Rough figures, taken from calculations and perturbed at random

compound; space group; case; functional; remark; result
monoclinic ZrO2; P21/c; La on Zr's site next to interstitial H; approximate HSE06; -; pair binding energy (neutral defects, positive if bound) 4.74 eV
tetragonal rutile tin dioxide; -; Nb–Al defect pair (Nb_Sn–Al_Sn); approximate HSE06; -; pair binding energy (neutral defects, positive if bound) 2.47 eV
zinc-blende InP; F-43m; Zn on In's site next to a vacancy of P; approximate HSE06; -; pair binding energy ((Zn_In–Va_P)²⁺ formed from Zn_In¹⁻ + Va_P³⁺, positive if bound) 1.33 eV
diamond cubic silicon; -; Sb–Au defect pair (Sb_Si–Au_Si); approximate HSE06; -; pair binding energy (neutral defects, positive if bound) 0.93 eV
cubic diamond (carbon); -; P–As defect pair (P_C–As_C); approximate HSE06; "As_C–P_C(-1) has rearranged away from the named sites; the host may rearrange around As_C–P_C(-1)"; pair binding energy ((As_C–P_C)¹⁻ formed from As_C⁰ + P_C⁰ + e⁻, positive if bound) 2.81 eV
α-quartz silica; -; F–C defect pair (F_O–C_Si); approximate HSE06; "some electrons of C_Si(-2) may be the host's own; the host may rearrange around C_Si(-2)"; pair binding energy (Fermi energy at the conduction band edge, positive if bound) 0.62 eV
beta-gallium(III) oxide; -; vacancy–N defect pair (Va_Ga–N_O); approximate HSE06; "N_O–v_Ga can rearrange into a lower defect; v_Ga can rearrange into a lower defect"; pair binding energy ((N_O–Va_Ga)³⁻ formed from N_O⁰ + Va_Ga³⁻, positive if bound) -0.61 eV
polar orthorhombic hafnia; Pca2₁; Ta–Mg defect pair (Ta_Hf–Mg_Hf); approximate HSE06; -; pair binding energy ((Mg_Hf–Ta_Hf)²⁻ formed from Mg_Hf²⁻ + Ta_Hf⁰, positive if bound) -0.1 eV